Estimates, from a fitted model

For each compound: ML-estimated bulk modulus B [GPa]; ML-estimated thermal expansion coefficient α [×10⁻⁶ K⁻¹]; ML-estimated isotropic shear modulus [GPa]; ML-estimated energy of formation [eV/atom]; ML-estimated highest Raman-active frequency [cm⁻¹]
K3YO6H6: 30 21.1 15.9 -1.79 2890
MnAs3O9: 68 6.6 37.4 -1.53 958
Al0.72Si0.18Mg0.03Zn0.07: 78 16.4 34.2 -0.06 377
CoBi4: 44 16.7 16.1 0.07 166
Pd5Cu3Li4O10: 100 11.9 38.2 -1.14 656
CsAs3: 12 29.1 6.6 -0.32 314
Sc2ClSi2: 77 13.6 51 -1.23 411
Mn2La: 55 12.9 24.3 -0.03 235
monoclinic Sc2PI (C2/m, no. 12): 70 15.6 38.5 -1.51 349
Tm0.7Y0.3: 44 11.1 27.5 -0.09 143
Cu3C: 140 13.3 52 0.35 651
GaH: 24 21.0 18.4 0.00 1950
Pt2Mg7Ce: 63 16.3 29.4 -0.50 303
Fe2S4Ir: 100 12.5 44.8 -0.52 391
HgIO: 29 24.3 10.8 -0.47 570
Cr0.03Cu0.97GeO3: 46 8.2 31.6 -1.49 882